crystal  symmetry  case  theory  remark  result
MnPdAu4S4  #47  -  ML-DFT-HSE06  -  predicted band gap 0.15 eV
AgCd2AlS4  #121  missing aluminum atom  ML-r²SCAN with HSE06 band edges  further charges may be stable  transition level above valence band (0/-1) 1.28 eV